Machine-learning estimates, not calculations

* monoclinic ZrO2, complex of a niobium atom occupying a zirconium site and selenium on the oxygen site: surrogate HSE06 (remark: shallow levels aren't counted) -1/-2 thermodynamic level (from VBM) 5.21 eV
* 4H-SiC, Au_C-C_Si pair: ML-predicted HSE06 (remark: shallow levels aren't counted) 0/-1 ionization level above the VBM 1.68 eV
* zinc-blende GaAs, Fe atom occupying a Ga site paired with an extra, interstitial F atom: surrogate HSE06 (remark: shallow levels aren't counted) transition level above valence band (0/-1) 0.37 eV
* baddeleyite-type HfO2, interstitial Cu beside Ta substituting for Hf: ML-estimated HSE06 (remark: shallow levels aren't counted) energy of the +1/0 transition above the valence band top 4.68 eV
* wurtzite GaN, H interstitial with a single Ga interstitial as its nearest neighbour: surrogate HSE06 (remark: shallow levels aren't counted) (+4/+2) level measured from the valence band maximum 0.91 eV